Surrogate-model predictions

Compound, Functional, Remark, Result
loellingite FeAs2(010) grown on cubic ZnS(110), estimated r2SCAN+rVV10, -, work per unit area to separate the interface into two free surfaces 1.11 J/m²
AgMg(110) on top of wurtzite-structured ZnO(11−20), estimated r2SCAN+rVV10, this method failed a lab check: a work of adhesion's change between two substrates, reversible work per unit area to separate the interface into two free surfaces 1.69 J/m²
rock-salt NiO(100) grown on orthorhombic SrHfO3(101), estimated r2SCAN+rVV10, -, work per unit area to separate the interface into two free surfaces 2.28 J/m²
Na(110) on top of antifluorite-structured Na2O(110), estimated r2SCAN+rVV10, this method failed a lab check: a work of adhesion's change between two substrates, reversible work per unit area to separate the interface into two free surfaces 0.57 J/m²
Pm-3m RuAl(100) on C2/m TaSb2(10-1), estimated r2SCAN+rVV10, -, work per unit area to separate the interface into two free surfaces 3.87 J/m²
AlB2-type ThNi2(0001) grown on orthorhombic NaAlF4(010), estimated r2SCAN+rVV10, this method failed a lab check: work of separation, work per unit area to separate the interface into two free surfaces 0.35 J/m²
ZrSi2-type HfGe2(001) grown on cubic ScSb(100), estimated r2SCAN+rVV10, -, work per unit area to separate the interface into two free surfaces 1.23 J/m²
cubic FeCo(110) grown on rhombohedral BaSiF6(11-20), estimated r2SCAN+rVV10, this method failed a lab check: work of separation, work per unit area to separate the interface into two free surfaces 0.48 J/m²
orthorhombic Cu2SnTe3(101) grown on bcc Ta(111), estimated r2SCAN+rVV10, -, work per unit area to separate the interface into two free surfaces 3.32 J/m²
R-3c IrF3(10-14) on Pnma SrGd2O4(001), estimated r2SCAN+rVV10, -, work per unit area to separate the interface into two free surfaces 2.79 J/m²
tetragonal PbTiO3(100) grown on cubic CdF2(110), estimated r2SCAN+rVV10, -, work per unit area to separate the interface into two free surfaces 1.44 J/m²
chalcopyrite ZnSnSb2(101) grown on zircon-type TbVO4(100), estimated r2SCAN+rVV10, -, work per unit area to separate the interface into two free surfaces 0.6 J/m²